K4TaSb3O12 (P-1), at 300 K; ML-r²SCAN; frequency below which heat is carried (90%) 253 cm-1
LaAgOSe (Cmm2), 300 K; ML-r²SCAN+rVV10; frequency below which heat is carried (90%) 369 cm-1
Ag9As2PO12 (P212121), at 300 K; ML-r²SCAN; frequency below which heat is carried (90%) 194 cm-1
Na2Ni2As3O9N (P213), 300 K; ML-r²SCAN; frequency below which heat is carried (90%) 115 cm-1
Sr2Ni3O8 (C2/m), 300 K; ML-r²SCAN+U; frequency below which heat is carried (90%) 192 cm-1
Al2Cd3As2SeS2 (P21), 300 K; ML-r²SCAN; frequency below which heat is carried (90%) 77 cm-1
HfTi4C3O16 (P2/m), 300 K; ML-r²SCAN; frequency below which heat is carried (90%) 280 cm-1
Ag2HgGeTeSe3 (Cm), 300 K; ML-r²SCAN+rVV10; frequency below which heat is carried (90%) 103 cm-1
MnThSe3 (Cmcm), 300 K; ML-r²SCAN; frequency below which heat is carried (90%) 137 cm-1
Ti2N2S (Immm), 300 K; ML-r²SCAN; frequency below which heat is carried (90%) 315 cm-1
CaSi(BO3)2 (R-3), 300 K; ML-r²SCAN; frequency below which heat is carried (90%) 303 cm-1
Ti3Ge2O9 (C2/c), 300 K; ML-r²SCAN+U; frequency below which heat is carried (90%) 213 cm-1
Ta5I9Br6O5 (Pmma), at 300 K; ML-r²SCAN+rVV10; frequency below which heat is carried (90%) 231 cm-1
ScAl2SbO3 (C2/c), at 300 K; ML-r²SCAN; frequency below which heat is carried (90%) 248 cm-1
n = 3 Ruddlesden-Popper Ca4Ti3O10, 300 K; ML-r²SCAN; frequency below which heat is carried (90%) 332 cm-1
CaV3NiAs3O14 (P-4m2), 300 K; ML-r²SCAN+U; frequency below which heat is carried (90%) 247 cm-1
HfSnS3 (Pnma), 300 K; ML-r²SCAN+rVV10; frequency below which heat is carried (90%) 119 cm-1
K2LaScB2O7 (P21/c), 300 K; ML-r²SCAN; frequency below which heat is carried (90%) 243 cm-1
Cs5AlGaSnBi5 (P21), 300 K; ML-r²SCAN; frequency below which heat is carried (90%) 45 cm-1
MgGa2GeN4 (Cm), 300 K; ML-r²SCAN; frequency below which heat is carried (90%) 196 cm-1
BaPtTeO6 (P312), 300 K; ML-r²SCAN; frequency below which heat is carried (90%) 176 cm-1
Tl2VO4 (C2/m), 300 K; ML-r²SCAN+U; frequency below which heat is carried (90%) 303 cm-1
LiPdCrO4 (C2/c), at 300 K; ML-r²SCAN+U; frequency below which heat is carried (90%) 192 cm-1
calcium metaantimonate (P-31m), 300 K; ML-r²SCAN; frequency below which heat is carried (90%) 216 cm-1
Y3InS6 (Cmc21), 300 K; ML-r²SCAN; frequency below which heat is carried (90%) 114 cm-1
In2PtC2 (I4/mmm), 300 K; ML-r²SCAN; frequency below which heat is carried (90%) 186 cm-1
SmLaO3 (P-1), 300 K; ML-r²SCAN; frequency below which heat is carried (90%) 152 cm-1
LaMoO4Br (P-1), 300 K; ML-r²SCAN; frequency below which heat is carried (90%) 267 cm-1
Ba3BiP (Pmmn), at 300 K; ML-r²SCAN+rVV10; frequency below which heat is carried (90%) 135 cm-1
Ca2PtC2 (P-1), 300 K; ML-r²SCAN; frequency below which heat is carried (90%) 149 cm-1
Cs4HfZrAg4Te8 (P1), at 300 K; ML-r²SCAN+rVV10; frequency below which heat is carried (90%) 50 cm-1
hafnium pyrophosphate (P21), 300 K; ML-r²SCAN+U; frequency below which heat is carried (90%) 265 cm-1